Learned estimates of DFT results (not simulated directly).

The (010) surface of LaCr2Ac3 (Cmmm) was studied in ML-r2SCAN, where its OH adsorption energy (r2SCAN) equals -2.24 eV.

AuBe/a-Al2O3 was studied in ML-r2SCAN (remark: a learned potential made the glass; this method failed a lab check), where its EWF equals 4.06 eV.

V_Sb in Ba3SbP (#194) was studied in ML-r2SCAN+rVV10 with HSE06 band edges (remark: further charges may be stable), where its trap level E_t − E_v (0/+) equals 1.23 eV.

Within ML-r2SCAN+rVV10, the (110) ordered Hg0.5Mg0.5Te surface (#115) is found to have a surface energy σ of 0.35 J m⁻².

Within ML-r2SCAN with HSE06 band edges, a HfSi2/CdZnTe2(110) Schottky junction (remark: this method failed a lab check) is found to have a Schottky barrier height for electrons of 0.57 eV.

Within ML-r2SCAN+rVV10, melt-quenched amorphous Sn0.63In0.25Hf0.09Nb0.03Ox (remark: a learned potential made the glass) is found to have a material density of 6.87 g/cm3.

Within ML-r2SCAN, CrGe2 (#139) is found to have a r2SCAN plasma frequency of 2.92 eV.

the (001) Ca5H2Ge2O8 surface (#14) was studied in ML-r2SCAN, where its valence band maximum below the vacuum level equals 5.37 eV.